Values estimated by a neural network for known or invented materials

Q: What does ML-r²SCAN give for NiGaPb₄S₈ in F4̄3m, #216?
A: The volumetric mass density is 6.0 g/cm^3.

Q: What does ML-r²SCAN give for NbAl₂Si₆B₆Os₃ in P4̄m2, #115?
A: The solar absorptance of an opaque sample is 56 %.

Q: What does ML-r²SCAN with HSE06 band edges give for In vacancy in BaSrIn4O8 in P21/c (in the growth that favours it most) (remark: further charges may be stable)?
A: The formation energy at the VBM for charge state 0 is 4.2 eV.

Q: What does ML-r²SCAN+rVV10 give for amorphous Ta66Al30W4 oxide (remark: a learned potential made the glass)?
A: The average nearest-neighbor bond length is 1.91 Å.

Q: What does ML-r²SCAN give for Sr₂Ag₄GaGe₃ in P4̄m2, #115?
A: The imaginary relative permittivity (2nk) at 633 nm is 9.

Q: What does ML-r²SCAN give for K₃Cd₂ZnF₉ in P3̄m1, #164?
A: The hole effective mass along [001] is 2.4 mₑ.

Q: What does ML-r²SCAN give for CuFeSbSe in R3m?
A: The transverse speed of sound is 1.7 km s⁻¹.

Q: What does ML-r²SCAN+rVV10 shifted to the HSE06 gap give for KBiGeS₄ in P2₁, #4?
A: The refractive index at 589 nm is 2.7.

Task: estimate the ML-r²SCAN and HSE06 result for La₃MnInS₇ in P6₃, #173.
Answer: absolute value of the hydrostatic piezoelectric charge coefficient 15.0 pC/N

Q: What does ML-r²SCAN+rVV10 give for Sr₄Se₃ in R3̄m, #166?
A: The imaginary part of the interband dielectric function at 1.5 eV is 2.7.

Task: estimate the ML-r²SCAN+rVV10 result for Th5GeSe4 in Immm.
Answer: DOS at the Fermi level 0.63 per eV per atom

Q: What does ML-r²SCAN give for InSnHgPd in P3m1, #156?
A: The imaginary part of the interband dielectric function at 1 eV is 41.